About these data: all values are estimated by a machine-learned model of the named method and are neither calculated nor measured. Some random noise has been added.

According to ML-predicted HSE06, the binding energy (neutral pair from neutral constituents, positive means attraction) for iron substituting for aluminum complexed with magnesium substituting for aluminum in wurtzite AlN equals 1.3 eV.
What does ML-predicted HSE06 give for the complex binding energy (positive if bound) for neutral defects of Br_Sb–Br_Sb in GaSb? 0.25 eV.
Within the ML-predicted HSE06 approximation, the complex binding energy (positive means attraction) for neutral pair from neutral constituents for Al on N's site next to interstitial Ti in Si2N2O (Cmc21) takes the value 3.9 eV.
Estimated binding energy of the complex (energy released on pairing) for neutral defects for interstitial Pt next to interstitial W in diamond cubic Si (Fd-3m) (ML-predicted HSE06): 1.22 eV.
For an overlayer of Ag(001) on ZrO<sub>2</sub>(101) (tetragonal zirconia structure) with 9.5 B atoms per square nanometre at the buried interface (remark: this method failed a lab check: a work of adhesion's change between two substrates), we find the ML-predicted r2SCAN+rVV10 film-substrate work of separation (including relaxation, with the impurity remaining on the surface where it is more stable) to be 1.3 J m⁻².
ML-predicted HSE06 binding energy (positive if they attract) (between neutral defects) for Na on Mo's site next to Ru on Mo's site in 2H-MoS2 (P63/mmc): about 0.9 eV.
